| Crystal | Symmetry | System | Method | Ionization potential [eV] |
|---|---|---|---|---|
| LuFeO2 | No. 194 | (10-10) slab, from the bulk band edges | ML-HSE | 4.54 |
| BeAlSiO3N | No. 29 | (010) slab, from the bulk band edges | ML-r²SCAN | 7.37 |
| Ca7MgCd2O10 | No. 4 | (100) slab, from the bulk band edges | ML-HSE | 5.16 |
| Ra2Cu(OH)6 | No. 83 | (120) slab, from the bulk band edges | ML-HSE | 5.41 |
| LiMg4Os2H13 | No. 194 | (11-22) slab, from the bulk band edges | ML-HSE | 6.40 |
| Hf10Zr3TcPb6O34 | Imma | (101) surface, from the bulk band edges | ML-r²SCAN | 5.04 |
| NiFe4W3O16 | C2 | (001) surface, from the bulk band edges | ML-r2SCAN+U | 7.33 |
| Lu3GaO6 | No. 36 | (010) slab, from the bulk band edges | ML-HSE | 8.04 |